Surrogate-model predictions

Task: estimate the estimated r2SCAN+rVV10 result for a film of CuAu(110) [P4/mmm] on palladium(111) [Fm-3m].
Answer: interface separation energy 3.33 J m-2